Estimated by a model fitted to DFT

ML-estimated hybrid DFT (HSE06) predicts that a defect pair of Mn at an interstitial site and Be at an interstitial site in monoclinic ZrO2 (P21/c, #14) has a binding energy (positive if they attract) (Be_i(+2) + Mn_i(+4) → Be_i–Mn_i(+6)) of -1.07 eV.